ML-r2SCAN gives tetragonal NaYC8O8 (space group P4/mcc, tetragonal) an elastic constant (C13) of 43 GPa. ML-r2SCAN+rVV10 gives trigonal BaSrAu2S2 (space group P-3m1, trigonal) an elastic constant (C13) of 35 GPa. ML-r2SCAN gives Mg5AgIn (space group P4/mmm) an elastic constant (C13) of 36 GPa. ML-r2SCAN predicts that Sr2AgCoS5 (space group Cmc21) has an elastic constant (C13) of 33 GPa. ML-r2SCAN gives Sn3Pt (space group Imm2) an elastic constant (C13) of 57 GPa. ML-r2SCAN+U gives monoclinic BaNbPtO6 (space group C2/m, monoclinic) an elastic constant (C13) of 58 GPa. ML-r2SCAN predicts that hexagonal YAgSn (space group P63mc, hexagonal) has an elastic constant (C13) of 44 GPa. ML-r2SCAN predicts that orthorhombic La4RhPt3 (space group Pmm2, orthorhombic) has an elastic constant (C13) of 68 GPa. ML-r2SCAN predicts that ScGaAg4 (space group Cmmm) has an elastic constant (C13) of 79 GPa. ML-r2SCAN+U gives triclinic MnIrO4 (space group P1, triclinic) an elastic constant (C13) of 150 GPa. ML-r2SCAN predicts that monoclinic Sc3Ru2Sn4 (space group C2/m, monoclinic) has an elastic constant (C13) of 55 GPa. ML-r2SCAN+U gives MnCO4 (space group P-43m) an elastic constant (C13) of 33 GPa. ML-r2SCAN gives hexagonal Ba5Mg15In4PtAu10 (space group P63/mmc, hexagonal) an elastic constant (C13) of 36 GPa. ML-r2SCAN gives Cs4TiO4 (space group P-1) an elastic constant (C13) of 23 GPa. ML-r2SCAN predicts that trigonal NbMnN2 (space group P-3m1, trigonal) has an elastic constant (C13) of 103 GPa. ML-r2SCAN gives orthorhombic CuTm2S4 (space group Imm2, orthorhombic) an elastic constant (C13) of 55 GPa. ML-r2SCAN+rVV10 predicts that CaNa2GeS4 (space group I222) has an elastic constant (C13) of 25 GPa. ML-r2SCAN+rVV10 predicts that B8H4CuN4NiS4 (space group P42/mmc) has an elastic constant (C13) of 16 GPa. ML-r2SCAN predicts that monoclinic La3Mg2Ga4 (space group C2/m, monoclinic) has an elastic constant (C13) of 26 GPa. ML-r2SCAN+rVV10 and r2SCAN predicts that Mg3Cd2HgTe4S2 (space group P21/c) has an elastic constant (C13) of 31 GPa. ML-r2SCAN+rVV10 predicts that monoclinic Cu2AlSe6 (space group C2/m, monoclinic) has an elastic constant (C13) of 25 GPa. ML-r2SCAN gives orthorhombic Cu3As (space group Pmm2, orthorhombic) an elastic constant (C13) of 99 GPa. ML-r2SCAN predicts that Ti4Co3Rh (space group R-3m) has an elastic constant (C13) of 114 GPa. ML-r2SCAN gives monoclinic Dy2Fe2Ge2C (space group C2/m, monoclinic) an elastic constant (C13) of 53 GPa.